Estimated by a model fitted to DFT

Pd(001) on TiC(001) (rock salt structure) was studied in ML-estimated r2SCAN+rVV10 (remark: this method has passed no lab check, and failed one on pairs that react), where its interface separation energy equals 2.92 J m⁻².
Sc₄C₃(100) [I4̄3d] on a SiO₂(001) [I4̄2d] substrate was studied in ML-estimated r2SCAN+rVV10, where its work of separation per unit area equals 3.23 J m⁻².
Mo₂GaC(101̄0) [P6₃/mmc] on an InAs(110) [F4̄3m] substrate was studied in ML-estimated r2SCAN+rVV10 (remark: this method failed a lab check: work of separation), where its work of separation per unit area equals 1.04 J m⁻².
Nb₂GaC(0001) [P6₃/mmc] on an YSi₂(001) [I4₁/amd] substrate was studied in ML-estimated r2SCAN+rVV10, where its work of separation per unit area equals 4.22 J m⁻².